Estimates, from a fitted model

For each compound: ML-estimated temperature of fusion [K]; ML-estimated energy of formation [eV/atom]; ML-estimated Hill shear modulus [GPa]
V6As5, 1700 -0.55 73
IF, 352 -0.87 7.2
I41/amd NaPrO2, 2044 -2.93 46.2
ScZn5, 1164 -0.32 58
Ti2Si, 2399 -0.72 99
LaSn2, 1461 -0.72 29.7
EuAl, 1229 -0.41 26.2
K3Ta5H24S26, 560 -0.57 6.9
BAu6, 1003 0.14 23.2
Sm3Ga2P5, 1668 -1.20 45.4
Ba2GeO4, 1880 -2.83 34.3
MgAu2, 1314 -0.43 27.8
Ho7Ni2S2, 1476 -0.98 33.2
HfFePtBr2Cl6, 685 -1.30 8.6
Pb7Ru3, 1005 0.08 23.4
HfPd0.99Br0.01, 1932 -0.71 39.6
NdGe2Pt2, 1755 -0.95 34.0
Ho4Cu2B2O11, 1912 -3.00 66
Mn7Ir, 1597 -0.14 83
TeNF3, 411 -1.35 9.6
cubic AgIn2Se3F (F-43m), 1004 -0.89 15.8
RuIn, 1819 -0.06 73
Sn4Pt3Ga16, 718 -0.31 34.6
BaMgClBr3, 891 -2.33 11.6
SbMo2BrO7, 897 -1.73 20.2
Mg7Pb2, 754 -0.14 16.9
Ce2Co3Si5, 1719 -0.74 80
Bi5Se7, 967 -0.29 19.0
CuGe4, 633 0.04 39.6
La5B2Cl9, 1208 -2.18 17.6
trigonal CuInN2Te6 (P-31c), 728 0.09 16.4
triclinic MoSCl4 (P-1), 429 -0.83 6.4